{"compound": "CaV(BO3)2", "space_group": "No. 2", "method": "ML-r2SCAN+U", "effective hole mass [mₑ]": 6.9}
{"compound": "InTiIrO6", "space_group": "P42nm", "method": "ML-r2SCAN", "effective hole mass [mₑ]": 3.9}
{"compound": "Cs2Na19Sr9B3As16", "space_group": "No. 43", "method": "ML-r2SCAN+rVV10", "effective hole mass [mₑ]": 1.95}
{"compound": "RbAsSeO6", "space_group": "P312", "method": "ML-r2SCAN", "effective hole mass [mₑ]": 11.5}
{"compound": "LaCu3O6", "space_group": "No. 12", "method": "ML-r2SCAN", "effective hole mass [mₑ]": 3.6}
{"compound": "Tl2Cr3InF12", "space_group": "P-1", "method": "ML-r2SCAN", "effective hole mass [mₑ]": 10.0}
{"compound": "Ca2MnPuO6", "space_group": "Fmmm", "method": "ML-r2SCAN+U", "effective hole mass [mₑ]": 1.86}
{"compound": "TlMg2O4", "space_group": "No. 10", "method": "ML-r2SCAN+U", "effective hole mass [mₑ]": 2.44}
{"compound": "BaZn2Ge2Ru4O15", "space_group": "P-31c", "method": "ML-r2SCAN", "effective hole mass [mₑ]": 4.9}
{"compound": "Sr2ScVO6", "space_group": "No. 29", "method": "ML-r2SCAN", "effective hole mass [mₑ]": 3.09}
{"compound": "LiMn2Fe2CuO6", "space_group": "No. 2", "method": "ML-r2SCAN", "effective hole mass [mₑ]": 6.8}
{"compound": "Rb3NbO(HF2)F5", "space_group": "No. 8", "method": "ML-r2SCAN", "effective hole mass [mₑ]": 34}
{"compound": "NH4ZrF5·H2S", "space_group": "No. 14", "method": "ML-r2SCAN+rVV10", "effective hole mass [mₑ]": 11.1}
{"compound": "AsTeBr", "space_group": "No. 12", "method": "ML-r2SCAN+rVV10", "effective hole mass [mₑ]": 0.70}
{"compound": "Na2TcBr4", "space_group": "Cmmm", "method": "ML-r2SCAN+U+rVV10", "effective hole mass [mₑ]": 4.1}
{"compound": "LiSbS2", "space_group": "No. 164", "method": "ML-r2SCAN+rVV10", "effective hole mass [mₑ]": 0.57}
{"compound": "Pa2Sn4O9", "space_group": "No. 1", "method": "ML-r2SCAN", "effective hole mass [mₑ]": 1.63}
{"compound": "CuMgGe3N5", "space_group": "No. 5", "method": "ML-r2SCAN", "effective hole mass [mₑ]": 2.00}
{"compound": "K4Ho3BiTe8", "space_group": "No. 166", "method": "ML-r2SCAN+rVV10", "effective hole mass [mₑ]": 0.66}
{"compound": "Lu2SiO5", "space_group": "No. 2", "method": "ML-r2SCAN+rVV10", "effective hole mass [mₑ]": 3.8}
{"compound": "KNaBa7Al12O24Te", "space_group": "R3m", "method": "ML-r2SCAN", "effective hole mass [mₑ]": 7.7}
{"compound": "Rb3Ga(SeO4)4F4", "space_group": "No. 2", "method": "ML-r2SCAN+rVV10, averaged at 300 K", "⟨mh*⟩ [mₑ]": 23.6}
{"compound": "Sr2AsO5(OH)", "space_group": "No. 1", "method": "ML-r2SCAN", "effective hole mass [mₑ]": 9.7}
{"compound": "Ba2Hf3O8", "space_group": "No. 12", "method": "ML-r2SCAN+rVV10", "effective hole mass [mₑ]": 2.77}